Values estimated by a neural network for known or invented materials (not simulated directly).

With ML-DFT-r2SCAN, we obtain for SmCuPb (space group P63/mmc) a lowest plasma frequency of 1.82 eV.
With ML-DFT-r2SCAN, we obtain for Sc6Al5Ni3Mo2 (space group P3m1) a reflectance (550 nm) of 55.2 %.
Calculations on HfNb3Co6CuRh (space group P-42m) with ML-DFT-r2SCAN yield a resistivity times mean free path along best axis of 19.0 ×10⁻¹⁶ Ω m².
With ML-r2SCAN+rVV10, we obtain for Y4LiTe3 (space group Cmmm) (remark: probably metallic, and in good metals electrons carry most of the heat) a minimum lattice thermal conductivity of 0.528 W/(m K).
Calculations on Sr12Cu5Al (space group Immm) with ML-DFT-r2SCAN yield a volume of 36.0 Å³/atom.
Calculations on La2SbHfSe6 (space group Fm-3m) with ML-r2SCAN+rVV10 yield an interband ε2 (1.5 eV) of 2.52.
With ML-DFT-r2SCAN, we obtain for the (100) surface of BaHfGeO5 (space group C2/c) (from the bulk band edges) an electron affinity of 2.19 eV.
With ML-r2SCAN+rVV10 and r2SCAN, we obtain for K4HfTe4 (space group I-42m) a size of hydrostatic d of 1.95 pC/N.
Calculations on CuSc (space group Cmcm) with ML-DFT-r2SCAN yield a longitudinal sound speed of 4.87 km/s.
Calculations on ordered Zr0.75Hf0.25N (space group Pm-3m) with ML-DFT-r2SCAN yield a plasmonic quality −ε1/ε2 at 633 nm of 6.27.
Calculations on BaBiSb (space group P-1) with ML-r2SCAN+rVV10 yield a permittivity at 633 nm (ε1) of 5.6.
With ML-DFT-r2SCAN, we obtain for Ti5Zn3CoNiPt14 (space group P2_1/c) a resistivity times mean free path along best axis of 19.6 ×10⁻¹⁶ Ω m².